Neither calculated nor measured, every value below is a machine-learned model's estimate of what the named method would find. Some random noise has been added.

Q: What is the ML-r²SCAN interfacial work of separation for a layer of In(101) on a substrate of Hf-terminated HfB2(0001) with manganese at 0.75 monolayer coverage sandwiched between them (remark: not checked against measurements)? A: about 2.85 J/m².
We report the ML-r²SCAN segregation energy for interstitial chromium where In meets SiGe(001) (remark: an idealized interface) as -0.76 eV.
Within ML-HSE, the binding energy of the complex (neutral pair from neutral constituents, energy cost of separating the pair) for the chlorine-carbon pair (Cl(i)–C(S)) in 2H-molybdenum(IV) sulfide (P63/mmc, hexagonal) comes to 3.2 eV.
ML-r2SCAN+rVV10 | a film of TiN(001) on Al-terminated V2AlC(0001) with boron at 10.4 atoms per nm² at the interface (remark: this method has passed no lab check, and failed one on pairs that react) | separation energy per unit area (after relaxation, impurity kept on the side that minimizes the energy) | about 2.10 J/m²
ML-r²SCAN puts the segregation energy (dopant energy at the best interface site minus that inside the semiconductor) for a single sodium interstitial at the Pt7Cu (relaxed from COD 9017665)/Si(110) interface (remark: an idealized interface) at -1.97 eV.
Evaluating the pairing energy for neutral defects (positive means attraction) for a complex of an interstitial ruthenium atom and an interstitial aluminum atom in 4H-silicon carbide with ML-HSE gives 1.5 eV.
In this work, the pairing energy for neutral defects (energy cost of separating the pair) for a complex of an O self-interstitial and a Cl-on-O substitution in zircon-type hafnium silicate at the ML-HSE level is 3.2 eV.
Here the bulk-to-interface segregation energy for the Mo_i defect at the plane of contact between Rh and Si(001) (remark: an idealized interface) is given by ML-r²SCAN as about -2.6 eV.
